# A fitted model's guesses for possibly hypothetical materials (not simulated directly)

We ran an ML model of the study of adsorption in HSE06 (starting from r2SCAN's structures) on the monoclinic Te₄AgAu(001) surface in #8 and found that its ΔE_ads(CO) at the HSE06 level is -0.16 eV.
We ran ML-r2SCAN on the orthorhombic RhRuB₂(010) surface in #26 and found that its r²SCAN adsorption energy of F is -0.89 eV.
When the cubic Ni₃V(110) surface in #221 is calculated with ML-RPBE, the DFT-RPBE adsorption energy E_ads of N is -1.12 eV.
We ran an ML model of the study of adsorption in HSE06+D4 (starting from r2SCAN's structures) on the (001) surface of SrTmPd6 in P4/mmm and found that its HSE06+D4 adsorption energy of oxygen is 0.67 eV.
When the tetragonal Rh₇YO₁₂(101) surface in #128 is calculated with an ML model of the study of adsorption in HSE06+D4 (starting from r2SCAN's structures), the energy of adsorption of OH from the D4-corrected HSE06 hybrid functional is -0.24 eV.
We ran ML-r2SCAN on the trigonal Ga₂CoSe₄(101̄0) surface in #164 and found that its r²SCAN adsorption energy of F is -0.26 eV.
We ran ML-RPBE on the hexagonal SnMgNa₂(101̄2) surface in #194 and found that its DFT-RPBE adsorption energy E_ads of N is 0.67 eV.
We ran ML-RPBE on the triclinic Ni₁₃S₂(001) surface in #2 and found that its RPBE-calculated adsorption energy E_ads for OOH is 3.91 eV.